Estimates, from a fitted model

Columns: ML-estimated phonon thermal conductivity [W/(m K)]; ML-estimated thermal conductivity k [W/(m K)]; ML-estimated CTE [10⁻⁶/K]
Ce0.8008Tb0.1092Fe4Sb11.97 | 1.37 1.81 13
HoNiGe2 | 3.76 18.3 13
Fe1.77Ni0.96Ru0.2619Nb0.0081P | 3.92 4.64 12
Er4CuCd | 2.03 8.2 14
DyAlRu2 | 11.3 35.4 10
Fe1.86Ni0.7395Os0.1305Pd0.27P | 3.23 5.4 12
ZrInBi | 3.12 10.3 13
Ba5Al2Sb6 (Pbam) | 0.86 0.95 15
Ba3RuBr2O5 | 1.19 1.52 16
LuAuSn0.95Zn0.05 | 5.7 3.57 12
CrBiSe | 1.74 2.45 13
TiAs2 | 9.4 5.9 12
LaRh0.1Co1.7As2 | 4.31 9.5 16
TeZn2Bi2 | 2.98 2.62 9
Rb2Si1.96Ge0.04S5 | 0.86 0.99 25
OsSi3 | 10.7 21.4 7.9